# Values estimated by a neural network for real and hypothetical materials

Compound, Symmetry, Theory, Result
calcium yttrium copper telluride (CaYCuTe₃), Cmcm, ML-r²SCAN+rVV10, hole effective mass 0.51 m0
Sb₄S₉Br₈, I4mm, ML-r²SCAN+rVV10, hole effective mass 3.4 m0
ZrAs2O6F2, P-3m1, ML-r²SCAN+rVV10, hole effective mass 2.63 m0
beryllium mercury tin phosphide (BeHgSn₂P₄), P1̄, "ML-r²SCAN, without spin-orbit coupling, averaged at 300 K, over all directions", avg. mh* 0.39 m0
H19C9N16O3F3, P21/c, ML-r²SCAN+rVV10, hole effective mass 11.7 m0
PrGeBO₅, P3₁, ML-r²SCAN+rVV10, hole effective mass 3.03 m0
NaBaNiAtO₆, P312, ML-r²SCAN+U, hole effective mass 7.7 m0
FrK2Au3Bi2, R-3m, ML-r²SCAN+rVV10, hole effective mass 0.39 m0
KSP2, C2/c, ML-DFT (r2SCAN), hole effective mass 1.25 m0
CsPb(BF₄)₃, Cm, ML-DFT (r2SCAN), hole effective mass 14.0 m0
cesium platinum chloride (Cs₂PtCl₄), C2, ML-r²SCAN+rVV10, hole effective mass 15.6 m0
magnesium rhodium oxide (Mg₂Rh₂O₅), R3m, ML-DFT (r2SCAN), hole effective mass 3.9 m0
C10H23NOZn, P-1, ML-r²SCAN+rVV10, hole effective mass 9.4 m0
K₂PdH₂F₈, P1̄, ML-DFT (r2SCAN), hole effective mass 17.5 m0
lanthanum titanium vanadium oxide (LaTiVO₆), P1̄, ML-r²SCAN+rVV10, hole effective mass 3.9 m0
SmBe2ScS5, Cmc21, ML-r²SCAN+rVV10, hole effective mass 0.75 m0
Ta4Zn6CuO17, P-1, ML-DFT (r2SCAN), hole effective mass 11.7 m0
Pt-Sn compound PtSn₆₄, R3̄m, ML-DFT (r2SCAN), hole effective mass 0.34 m0
In₂(TeO₃)₃, P6₃/m, ML-DFT (r2SCAN), hole effective mass 7.1 m0
C12In8BrF3N2O3, P-1, ML-r²SCAN+rVV10, hole effective mass 1.54 m0
barium bismuth oxide (Ba₃Bi₂O₆), I4/mmm, ML-DFT (r2SCAN), hole effective mass 0.35 m0
sodium hafnium bromide (Na₂HfBr₆), R3̄, ML-r²SCAN+rVV10, hole effective mass 2.04 m0
calcium gallium tin nitride (Ca₂GaSn₂N₅), Cmcm, ML-DFT (r2SCAN), hole effective mass 1.27 m0
TlCeS₂Cl, P2₁/m, ML-r²SCAN+rVV10, hole effective mass 1.66 m0
Ba4Se3O, Pmmm, ML-r²SCAN+rVV10, hole effective mass 0.87 m0
PrCoPdO5, P1, ML-r²SCAN+U, hole effective mass 3.4 m0
SrZn₂CuPd₂O₈, P2₁/c, ML-DFT (r2SCAN), hole effective mass 5.0 m0
Ra₃Ge₂B₆O₁₆, P1̄, ML-DFT (r2SCAN), hole effective mass 9.0 m0
cesium lithium iridium hydride (Cs₂LiIrH₆), P3̄m1, ML-DFT (r2SCAN), hole effective mass 32.2 m0
HoNbMoCl₂O₆, Cc, ML-r²SCAN+rVV10, hole effective mass 3.9 m0
Mg(BF4)2, C2, ML-DFT (r2SCAN), hole effective mass 16.7 m0
Y₃VSnGeO₁₀, P2₁, ML-DFT (r2SCAN), hole effective mass 13.5 m0